Values estimated by a neural network for real and hypothetical materials (not first-principles results)

[ML-DFT (r2SCAN)] Sr2GaOsO6 (space group #14): Debye temperature = 477 K